Estimates, from a fitted model

compound | ML-estimated bandgap [eV]
Ga₀.₉₆Fe₀.₀₄Se (P6̄m2, no. 187) is 1.92
Sr₃Te₄O₁₀.₇₈Se₀.₂₂ is 3.57
Os₀.₁TePb₀.₉ is 0.25
LiSe is 1.48
CsTi₀.₅₄W₁.₄₆O₆ is 3.35
K₂Pd(BrO₃)₆ (R3̄, no. 148) is 2.37
Li6P0.85As0.15S5Cl is 3.52
RbLu0.98Sm0.02S2 is 3.95